Approximate values from a learned model for materials that may not exist (not calculations)

Q: What does ML-r2SCAN+rVV10 with HSE06 band edges give for WS2(0001) (P63/mmc) with a C(0001) (P63/mmc) overlayer (remark: this method failed a lab check)?
A: The n-SBH is 0.60 eV.

Task: estimate the ML-r2SCAN+rVV10 with HSE06 band edges result for LaN(100) (Fm-3m) with a Zr3Te(110) (I-4) overlayer (remark: this method failed a lab check).
Answer: n-SBH -0.53 eV

Task: estimate the ML-r2SCAN+rVV10 with HSE06 band edges result for CoAsS(010) (Pca21) with a Ni3P(100) (I-4) overlayer (remark: this method failed a lab check).
Answer: n-SBH 0.77 eV

Q: What does ML-r2SCAN+rVV10 with HSE06 band edges give for LaOS(111) (Cmce) with an Au(111) (Fm-3m) overlayer (remark: this method failed a lab check)?
A: The n-SBH is 2.03 eV.

Q: What does ML-r2SCAN+rVV10 with HSE06 band edges give for I4/m Ti5Te4(110) on F-43m BN(100) (remark: this method failed a lab check)?
A: The n-SBH is 2.81 eV.

Task: estimate the ML-r2SCAN+rVV10 with HSE06 band edges result for SrH2(100) (Pnma) with a ThN(100) (Fm-3m) overlayer, fit 2 (remark: this method failed a lab check).
Answer: n-SBH 0.90 eV

Task: estimate the ML-r2SCAN+rVV10 with HSE06 band edges result for P-31m Ta2N(10-10) on I4/mmm Na3PaF8(001) (remark: this method failed a lab check).
Answer: n-SBH 0.46 eV

Task: estimate the ML-r2SCAN+rVV10 with HSE06 band edges result for NdScBi(110) (F-43m) with a Ca(100) (Fm-3m) overlayer (remark: this method failed a lab check; 4f levels left out).
Answer: n-SBH 0.27 eV